Rough figures, taken from calculations and perturbed at random

At the approximate HSE06 level, a nearest-neighbor pair of a silicon atom occupying a carbon site and arsenic on the silicon site in 4H-SiC (P63mc) (remark: As_Si–Si_C(+1) can rearrange into a lower defect; As_Si–Si_C can rearrange into a lower defect) shows a binding energy (attraction positive) for As_Si(+1) + Si_C(0) → As_Si–Si_C(+1) of 0.38 eV.
At the approximate HSE06 level, the B interstitial with charge +1 in GaN (wurtzite) shows a migration barrier (within the (0 0 1) plane) of 0.82 eV.
According to approximate HSE06, a single Hf atom replacing Si and S occupying one O site on neighbouring sites in α-quartz SiO2 (remark: the host may rearrange around Hf_Si–S_O(+2); S_O(+2) may not be converged; the host may rearrange around S_O(+2)) has a binding energy (positive if they attract) (Hf_Si(0) + S_O(+2) → Hf_Si–S_O(+2)) of 1.94 eV.
According to approximate HSE06, the C_O substitutional defect with an interstitial Cu atom as its nearest neighbour in alpha-Al2O3 (R-3c) (remark: C_O–Cu_i(+4) may not be converged; the host may rearrange around C_O–Cu_i(+3); a level of C_O–Cu_i may be missing) has a location of ε(+4/+3) above the valence band edge of 2.47 eV.
At the approximate HSE06 level, germanium at a gallium site paired with titanium replacing a gallium atom in β-Ga2O3 shows a Fermi-level-dependent binding energy at mid-gap of -0.3 eV.
According to approximate HSE06, Si on the Hf sublattice paired with a single Hf vacancy at nearest-neighbour distance in hafnon, HfSiO4 (remark: the host may rearrange around Si_Hf–v_Hf(+2); the host may rearrange around Si_Hf–v_Hf(+1)) has a ε(+2/+1) referenced to the valence band edge of 0.98 eV.
At the approximate r2SCAN level, Ga_i with charge +1 in BN (zinc-blende) shows an activation energy for migration (in all three dimensions) of 5.71 eV.
At the approximate HSE06 level, a complex of a Sc_Hf substitution and Ta in place of one Hf atom in Hf0.5Zr0.5O2 in hafnia's polar orthorhombic form, with Hf and Zr in alternate (001) planes shows a binding energy for Sc_Hf(-1) + Ta_Hf(+1) → Sc_Hf–Ta_Hf(0) of -0.07 eV.
At the approximate HSE06 level, an empty O lattice site and the N-on-O substitution on neighbouring sites in hexagonal La2O3 (P-3m1) (remark: the host may rearrange around N_O(+2); a level of N_O–v_O may be missing) shows an association energy for N_O(+2) + v_O(+2) → N_O–v_O(+4) of -0.09 eV.
According to approximate HSE06, the 1NN complex of S substituting for Si with Zn on the Si sublattice in c-Si (remark: at or just beyond a band edge in HSE06) has a transition level above valence band (0/-1) of 1.22 eV.
According to approximate HSE06, the nearest-neighbour configuration of an empty N lattice site and the Mg_Al substitutional defect in wurtzite AlN has a -1/-2 level relative to the VBM of 5.17 eV.
According to approximate HSE06, Al at a Hf site paired with a Nb_Hf substitution in monoclinic HfO2 has a E_B (neutral) of 3.31 eV.
According to approximate HSE06, Zr on Y's site next to Zr on Y's site in cubic Y2O3 (Ia-3) has a binding energy with pair and constituents neutral of 0.45 eV.
According to approximate HSE06, interstitial H beside Y in place of one Sn atom in litharge-type SnO has a neutral-state association energy of 1.65 eV.
At the approximate HSE06 level, a single Y atom replacing Zr paired with Sr substituting for Zr at nearest-neighbour distance in monoclinic ZrO2 (remark: the host may rearrange around Sr_Zr–Y_Zr(-1)) shows a -1/-3 level below the conduction band minimum of 3.31 eV.
According to approximate HSE06, the interstitial Ru atom carrying total charge 0 in WSe2 (P63/mmc) (bulk 2H, unpaired electrons: 2) has a migration enthalpy (within the (0 0 1) plane) of 0.62 eV.
According to approximate HSE06, a complex of a vacant In site and Sn occupying one In site at nearest-neighbour separation in crystalline InGaZnO4, with Ga and Zn ordered in rows (remark: Sn_In–v_In(+2) can rearrange into a lower defect; the host may rearrange around Sn_In–v_In(+2); a lower state of Sn_In–v_In(+2) may be missing; the host may rearrange around Sn_In–v_In(+1)) has a +2/+1 charge-state transition energy above the VBM of 0.58 eV.
According to approximate HSE06, Ag on Cd's site next to In on Cd's site in zinc-blende CdTe has a binding energy (Fermi level at the valence band's top) of 0.2 eV.
At the approximate HSE06 level, an aluminum atom occupying a silicon site in ZrSiO4 (I41/amd) shows a location of ε(+1/0) above the valence band edge of -0.19 eV.